Every entry in this file is a machine-learned estimate of what the listed functional would return, not a calculated or measured result. Some random noise has been added.

With ML-predicted r2SCAN, the bulk-to-interface segregation energy for interstitial Li at the ScGa2/SiGe(001) interface (remark: an idealized interface) is -1.0 eV.
For reference, the ML-predicted HSE06 pair binding strength (energy by which the neutral pair lies below its separate neutral constituents) for the Ca-on-Ge substitution immediately neighbouring Ca at a site normally held by Ge in SiGe, ordered as zinc blende (the real alloy is random) is 2.3 eV.
System: baddeleyite-type ZrO2(111) coated with Pd(111), with B at 5.1 atoms per nm² at the boundary (remark: this method failed a lab check: a work of adhesion's change between two substrates); functional: ML-predicted r2SCAN+rVV10; work of separation (relaxed, with the impurity staying on whichever surface gives the lower energy): 1.5 J/m².
When a cluster of four Be substituted next to a vacancy in silicon with a single H interstitial attached is treated with ML-predicted HSE06, the interstitial binding energy (relative to the existing neutral cluster and a distant neutral interstitial, positive if bound) is 1.8 eV.
For a system consisting of the 1NN complex of As substituting for O with interstitial Cl in Ga2O3 (C2/m), the ML-predicted HSE06 defect binding energy (pair and separate parts all uncharged, positive means bound) is 0.3 eV.
The ML-predicted HSE06 neutral-pair binding energy (positive when the pair is more stable than its separate neutral parts) for the nearest-neighbour pair of an interstitial B atom and the Mn-on-Si substitution in SiGe, ordered as zinc blende (the real alloy is random) is 3.5 eV.
